At the ML-r2SCAN+rVV10 level, bilayer CaMgTa2Se6 (remark: this method failed a lab check) shows a work of separation of 0.333 J/m².
According to ML-r2SCAN+rVV10, NbTe4I (2L) (remark: this method failed a lab check) has a work of separation of 0.284 J/m².
According to ML-r2SCAN+rVV10, Nb2PdS6 (2L) (remark: this method failed a lab check) has a work of separation of 0.350 J/m².
At the ML-r2SCAN+rVV10 level, CdPTe3 (2L) (remark: this method failed a lab check) shows a work of separation of 0.271 J/m².